Rough figures, taken from calculations and perturbed at random

monoclinic ZrO2, Cl_O-V_O pair by approximate HSE06 (remark: Cl_O–v_O(+5) may not be converged; the host may rearrange around Cl_O(+3)) → binding energy (positive if they attract) (Cl_O(+3) + v_O(+2) → Cl_O–v_O(+5)) -0.04 eV
β-Ga2O3 (C2/m), C_O-In_Ga pair by approximate HSE06 → binding energy of the -2 complex -0.49 eV
wurtzite AlN, 1NN complex of Zr on the Al sublattice with one Ga atom in place of a host Al atom by approximate HSE06 → reaction energy gain for Ga_Al(0) + Zr_Al(0) → Ga_Al–Zr_Al(0) -0.01 eV
hexagonal La2O3 (P-3m1), F at a site normally held by O and substitutional Zr on the La site side by side by approximate HSE06 → binding energy (positive if they attract) (F_O(+1) + Zr_La(-1) → F_O–Zr_La(0)) 0.49 eV
m-HfO2, Sn substituting for Hf as a nearest neighbour of one Y atom in place of a host Hf atom by approximate HSE06 → binding energy associated with Sn_Hf(-2) + Y_Hf(-1) → Sn_Hf–Y_Hf(-3) -0.66 eV
α-Al2O3, Mg in place of one Al atom paired with interstitial H by approximate HSE06 → binding energy (positive if they attract) (Fermi level at mid-gap) 0.98 eV
α-quartz SiO2 (P3221), Sn on Si's site next to interstitial O by approximate HSE06 → pair binding energy for a Fermi level at the valence band's top 1.18 eV
4H-SiC (P63mc), one C atom in an interstitial position next to a single C atom replacing Si by approximate HSE06 → energy gain upon C_Si(0) + C_i(0) → C_Si–C_i(0) 3.35 eV